Estimated by a model fitted to DFT

compound & space group & system & functional & result \\
\hline
crystalline InGaZnO4, with Ga and Zn ordered in rows & - & Ti on In's site next to interstitial O & ML-HSE06 & energy released by the reaction Ti_In(+1) + O_i(0) → Ti_In–O_i(+1) 0.32 eV \\
diamond-cubic Ge & Fd-3m & lithium interstitial next to a lithium atom at an interstitial site & ML-predicted HSE06 & binding energy of the 0 complex 0 eV \\
2H-MoS2 & - & missing S atom beside Mg substituting for Mo & surrogate HSE06 & binding energy (positive if they attract) (Mg_Mo(0) + v_S(0) → Mg_Mo–v_S(0)) 1.57 eV \\
alpha-quartz GeO2 & P3121 & F_i interstitial beside substitutional Zr on the Ge sublattice & estimated HSE06 & binding energy, neutral complex from neutral partners 0.68 eV \\